{"formula": "MgSc4Co3Pd", "sg": "P4/mmm", "xc": "ML-r²SCAN", "spin polarisation of current [%]": 57}
{"formula": "Co8TaSc3", "sg": "R3m", "xc": "ML-r²SCAN", "spin polarisation of current [%]": 31}
{"formula": "Ga5Cd3Zn6Be3Mn6", "sg": "Fmmm", "xc": "ML-r²SCAN", "spin polarisation of current [%]": 35}
{"formula": "MnAg3I2Cl6", "sg": "C2/m", "xc": "ML-r²SCAN+U", "spin polarisation of current [%]": 83}
{"formula": "Mn4GeSe8", "sg": "P4/mmm", "xc": "ML-r²SCAN", "spin polarisation of current [%]": 86}
{"formula": "FeCu3Ni6C10", "sg": "P-6m2", "xc": "ML-r²SCAN", "spin polarisation of current [%]": 9}
{"formula": "La4Y2Ru15Rh3", "sg": "P42/mmc", "xc": "ML-r²SCAN", "spin polarisation of current [%]": 3}
{"formula": "Pt2Pd9Co", "sg": "P4/mmm", "xc": "ML-r²SCAN", "spin polarisation of current [%]": 18}